Task: estimate the ML-DFT-HSE06 result for Rb2W3O9(SeO3) (space group P21).
Answer: estimated E_gap 4.07 eV

Task: estimate the ML-DFT-HSE06 result for Li2CaSi (space group Fm-3m).
Answer: estimated E_gap 0.36 eV

Q: What does ML-DFT-HSE06 give for AlBeH5 (space group P21, monoclinic)?
A: The estimated E_gap is 4.86 eV.

Task: estimate the ML-DFT-HSE06 result for Fe4Lu3La3As4N6 (space group R3, rhombohedral).
Answer: estimated E_gap 0.50 eV